a-Si20.9Mg13.7Y8.1O36.7N20.6
functional: an ML model of a learned potential
volumetric mass density: 3.4 g cm⁻³

a-La-Ta-Ti-O (cation ratio La:Ta:Ti = 46:29:25)
functional: an ML model of a learned potential
volumetric mass density: 6.1 g cm⁻³

amorphous germanium-antimony-tellurium-selenium (20 at.% Ge, 9 at.% Sb, 10 at.% Te and 61 at.% Se)
functional: an ML model of a learned potential
volumetric mass density: 4.4 g cm⁻³

amorphous germanium-silicon-tellurium-sulfur (27 at.% Ge, 13 at.% Si, 20 at.% Te and 40 at.% S)
functional: an ML model of a learned potential
volumetric mass density: 3.4 g cm⁻³

amorphous Al63Si30La7 oxide
functional: an ML model of a learned potential
volumetric mass density: 3.0 g cm⁻³

amorphous Y/Sc/Ta-doped SiO2 (13 cation % Y, 6 cation % Sc and 5 cation % Ta)
functional: an ML model of a learned potential
volumetric mass density: 2.9 g cm⁻³

a-Sr28.9Si11.8Al6.6O33.2N19.5
functional: an ML model of a learned potential
volumetric mass density: 4.0 g cm⁻³

a-Si-Sc-Al-O (cation ratio Si:Sc:Al = 48:40:12)
functional: an ML model of a learned potential
volumetric mass density: 2.9 g cm⁻³

amorphous Sr43Si32La25 oxide
functional: an ML model of a learned potential
volumetric mass density: 4.5 g cm⁻³

amorphous gallium-sulfur (18 at.% Ga and 82 at.% S)
functional: an ML model of a learned potential
volumetric mass density: 2.4 g cm⁻³

amorphous antimony-tellurium (38 at.% Sb and 62 at.% Te)
functional: an ML model of a learned potential
volumetric mass density: 6.1 g cm⁻³

a-Al-Si-Ti-O (cation ratio Al:Si:Ti = 62:29:9)
functional: an ML model of a learned potential
volumetric mass density: 2.7 g cm⁻³

amorphous silicon-arsenic-sulfur (24 at.% Si, 14 at.% As and 62 at.% S)
functional: an ML model of a learned potential
volumetric mass density: 2.0 g cm⁻³

amorphous gallium-germanium-silicon-tellurium-sulfur (24 at.% Ga, 15 at.% Ge, 11 at.% Si, 32 at.% Te and 18 at.% S)
functional: an ML model of a learned potential
volumetric mass density: 4.4 g cm⁻³

amorphous silicon-antimony-tellurium-sulfur (11 at.% Si, 11 at.% Sb, 6 at.% Te and 72 at.% S)
functional: an ML model of a learned potential
volumetric mass density: 2.7 g cm⁻³

amorphous arsenic-antimony-tellurium-selenium (7 at.% As, 22 at.% Sb, 51 at.% Te and 20 at.% Se)
functional: an ML model of a learned potential
volumetric mass density: 5.6 g cm⁻³